Source of all values: a machine-learned model estimating the named method's output, not calculations or measurements. Some random noise has been added.

Method: ML-estimated HSE06; property: E_b (isolated defects minus complex) for neutral defects; structure: the Mg_{In}–Se_{P} complex in zinc blende indium(III) phosphide (F-43m); value: 1.76 eV.
The ML-estimated HSE06 prediction for the attachment energy (one extra neutral interstitial joining a neutral cluster, positive if bound) of the complex formed when the Au interstitial joins a monovacancy with three Te substituted in its first shell in silicon-I is 2.4 eV.
ML-estimated r²SCAN | B at a site normally held by Si sitting between the Yb₃Si₅ film and the SiGe(100) surface (remark: an idealized interface) | segregation energy (energy change on moving the dopant from inside the semiconductor to its most stable interface site) | -0.7 eV
The ML-estimated HSE06 result for the binding energy (positive if they attract) (between neutral defects) of the Fe–Zn complex (Fe_{i}–Zn_{i}) in diamond cubic Si (Fd-3m) is 1.0 eV.
The bulk-to-interface transfer energy (dopant energy at the best interface site minus that in the semiconductor) for an interstitial Ru atom at the interface of Si(110) with an overlayer of ZrW₂ (remark: an idealized interface), according to ML-estimated r²SCAN, is -3.6 eV.
If you need the dopant segregation energy (positive if the dopant prefers the semiconductor interior to every interface site) for the Au interstitial placed at the YGe-on-SiGe(110) interface (remark: an idealized interface), ML-estimated r²SCAN gives -2.4 eV.
Within the ML-estimated HSE06 approximation, the binding energy (positive = bound) for neutral defects for substitutional cobalt on the silicon site paired with substitutional tin on the silicon site in zincblende SiGe (ordered alloy) takes the value 0.4 eV.
In the ML-estimated r²SCAN description of Ca(111) on Sc₂O₃(110) with B at 1.55 monolayer coverage between them (remark: not checked against measurements), the relaxed separation work is 1.13 J m-2.
For As on Ge's site next to Y on Ge's site in zinc-blende SiGe (F-43m, an ordered alloy), the ML-estimated HSE06 binding energy E_b (neutral pair from neutral constituents, positive if bound) is 1.3 eV.
